Estimates from a network trained on simulations (not simulated directly):

Within ML-r2SCAN+D3, amorphous Sb21Ge18Se61 (remark: a learned potential made the glass) is found to have a formation energy of -0.18 eV/atom.
Si13.3Ta12.3Al6.8O67.6 glass was studied in ML-r2SCAN meta-GGA (remark: a learned potential made the glass), where its formation energy equals -2.95 eV/atom.
Within ML-r2SCAN+D3, SbTeS glass (atomic ratio Sb:Te:S = 13:15:72) (remark: a learned potential made the glass) is found to have a formation energy of 0.00 eV/atom.
Within ML-r2SCAN+D3, GeSiTeSe glass (atomic ratio Ge:Si:Te:Se = 22:15:24:39) (remark: a learned potential made the glass) is found to have a formation energy of -0.15 eV/atom.